These calculated values have been blurred a little, so none is exact

According to approximate HSE06, Y replacing a Hf atom beside substitutional Sc on the Hf sublattice in monoclinic HfO2 (P21/c) has a 0/-2 level below the conduction band minimum of 4.07 eV. At the approximate HSE06 level, Mg at a Zr site paired with the O vacancy in m-ZrO2 (remark: the host may rearrange around Mg_Zr–v_O(+2)) shows a stabilization energy of the pair in Mg_Zr(0) + v_O(+2) → Mg_Zr–v_O(+2) of 1.02 eV.